Sn(100) on MgF2(110) (rutile structure)
functional: ML-r2SCAN+rVV10
remark: this method failed a lab check
work of separation W_sep: 0.37 J/m^2

a-Ta0.83Si0.17 (2.172 g/cc)
functional: ML-DFT-r2SCAN
remark: a learned potential made the glass
static dielectric constant: 18.1

Ba3As2O8 in I-4, (101)-oriented surface, from the bulk band edges
functional: ML-DFT-HSE06
ionisation energy: 5.92 eV

BL Nb2PtSe6
functional: ML-r2SCAN+rVV10
remark: this method failed a lab check
ideal work of separation: 0.354 J/m^2

Fm-3m CeO2(110) on F-43m ZnTe(110)
functional: ML-r2SCAN+rVV10 with HSE06 band edges
valence band step from ZnTe to CeO2: -2.58 eV

Mg2SiO4 in Imma, Vac_O center
functional: ML-r2SCAN with HSE06 band edges
remark: further charges may be stable
donor level (+/0) above Ev: 4.14 eV

a-Nd2O3 in contact with InAs
functional: ML-r2SCAN with hybrid band edges
remark: a learned potential made the glass; this method failed a lab check; 4f levels left out
conduction band step from InAs to Nd2O3: 2.98 eV

Ni(111)/single-layer MoSi2N4 junction
functional: ML-r2SCAN+rVV10 with HSE06 band edges
remark: this method failed a lab check
n-type SBH: 0.23 eV

Li(110) deposited on fluorite-type SrF2(110)
functional: ML-r2SCAN+rVV10
remark: this method failed a lab check
work of separation W_sep: 0.65 J/m^2

MoSi2(110)/single-layer MoTe2 junction
functional: ML-r2SCAN+rVV10 with HSE06 band edges
remark: this method failed a lab check
n-type SBH: 0.51 eV

Ni2CaLi4SrH16 in P-3m1
functional: ML-DFT-r2SCAN
estimated Eg: 1.43 eV

CaNi12B6 in R-3m, neutral Ni vacancy, Ni-rich
functional: ML-DFT-r2SCAN
E_f: 1.75 eV